Machine-learning estimates, not calculations

When As on O's site next to C on Hf's site in monoclinic HfO2 [P21/c] is calculated with ML-estimated HSE06 (remark: shallow levels aren't counted), the +7/+5 thermodynamic level (from VBM) is 0.72 eV. When the As_S-V_S pair in molybdenite (MoS2) [P63/mmc] is calculated with ML-predicted HSE06 (remark: shallow levels aren't counted), the E(0/-1) − E_VBM is 0.47 eV. We ran ML-estimated HSE06 on the Cd_W-Mo_W complex in tungstenite (WS2) [P63/mmc] (remark: shallow levels aren't counted) and found that its -2/-3 charge-state transition energy above the VBM is 1.22 eV. We ran ML-HSE06 on the Ca_Ga-Ni_i pair in wurtzite GaN (remark: shallow levels aren't counted) and found that its ε(+1/0) above the valence band maximum is 1.48 eV. We ran surrogate HSE06 on Ba in place of one Zr atom paired with substitutional C on the O sublattice in monoclinic ZrO2 [P21/c] (remark: shallow levels aren't counted) and found that its thermodynamic charge transition level (-2/-4) from the valence band is 4.21 eV. We ran estimated HSE06 on the Au_Si-Au_Si pair in diamond cubic Si [Fd-3m] (remark: shallow levels aren't counted) and found that its +1/0 level relative to the VBM is 0.07 eV. We ran ML-estimated HSE06 on one Ni atom in an interstitial position immediately neighbouring the Te-on-O substitution in bixbyite In2O3 [Ia-3] (remark: shallow levels aren't counted) and found that its +1/0 level relative to the VBM is 2.34 eV. When the Hf_Ge-La_Ge complex in quartz-type GeO2 is calculated with ML-HSE06 (remark: shallow levels aren't counted), the E(+1/0) − E_VBM is 1.49 eV. We ran estimated HSE06 on a nearest-neighbor pair of sulfur in place of one oxygen atom and aluminum substituting for silicon in HfSiO4 [I41/amd] (remark: shallow levels aren't counted) and found that its thermodynamic +1/-1 level above the valence band is 2.28 eV. We ran surrogate HSE06 on a nearest-neighbor pair of substitutional zinc on the boron sublattice and a Ti_B substitution in cubic BN (remark: shallow levels aren't counted) and found that its transition level above valence band (-1/-2) is 5.76 eV. We ran estimated HSE06 on a complex of Y occupying one Si site and the Hf-on-Si substitution at nearest-neighbour separation in α-quartz SiO2 [P3221] (remark: shallow levels aren't counted) and found that its transition level above valence band (0/-1) is 2.44 eV. When one Hf atom in place of a host Al atom immediately neighbouring La substituting for Al in θ-Al2O3 is calculated with ML-predicted HSE06 (remark: shallow levels aren't counted), the energy of the +2/+1 transition above the valence band top is 0.24 eV. We ran ML-predicted hybrid DFT (HSE06) on a pair made of aluminum-site germanium and the vanadium interstitial in wurtzite aluminum nitride [P63mc] (remark: shallow levels aren't counted) and found that its trap level Et − Ev (0/−1) is 4.7 eV. We ran surrogate HSE06 on the Al_Ga-W_Ga pair in β-Ga2O3 (remark: shallow levels aren't counted) and found that its transition level above valence band (+3/+2) is 1.79 eV. When phosphorus replacing a fluorine atom next to an extra, interstitial oxygen atom in CaF2 [Fm-3m] is calculated with surrogate HSE06 (remark: shallow levels aren't counted), the transition level above valence band (0/-1) is 5.4 eV. When the 1NN complex of Ni at an interstitial site with an empty Si lattice site in 4H-SiC [P63mc] is calculated with surrogate HSE06 (remark: shallow levels aren't counted), the +1/0 ionization level above the VBM is 0.54 eV. When a nearest-neighbor pair of a Cl atom at an interstitial site and Ca substituting for Be in wurtzite BeO [P63mc] is calculated with ML-HSE06 (remark: shallow levels aren't counted), the (-1/-3) level measured from the valence band maximum is 8.88 eV. When a Sc atom occupying a Ga site paired with a Ga vacancy in zinc-blende GaSb is calculated with estimated HSE06 (remark: shallow levels aren't counted), the -2/-3 level, VBM-referenced is 0.44 eV. We ran ML-predicted HSE06 on the Mg_Zr-Cu_i pair in Hf0.5Zr0.5O2 in hafnia's polar orthorhombic form, with Hf and Zr in alternate (001) planes (remark: shallow levels aren't counted) and found that its ε(0/-1) above the valence band maximum is 2.95 eV. We ran estimated HSE06 on the nearest-neighbour pair of W on the In sublattice and Sc substituting for In in zinc-blende InP (remark: shallow levels aren't counted) and found that its position of the +3/+2 level above the VBM is 0.36 eV. We ran ML-predicted HSE06 on Hf on Al's site next to In on La's site in rhombohedral LaAlO3 (remark: shallow levels aren't counted) and found that its position of the +2/+1 level above the VBM is 0.02 eV.